Values estimated by a neural network for possibly hypothetical materials

[ML-DFT-r2SCAN] Nb3MoAl2B4 (Pmm2, no. 25): shear modulus μ = 167 GPa
[ML-r2SCAN+rVV10] SrAl2P2 (P6_3/mmc, no. 194): shear modulus μ = 50 GPa